Surrogate-model predictions

When Cl migration by the vacancy mechanism in SiC (F-43m) (3C, on Si's site, paired with a vacancy of Si, charge 0) is calculated with ML-predicted r²SCAN, the migration barrier is 4.54 eV.
When interstitial Ag diffusion in InP (doubly positive) is calculated with ML-predicted HSE06, the migration barrier is 0.65 eV.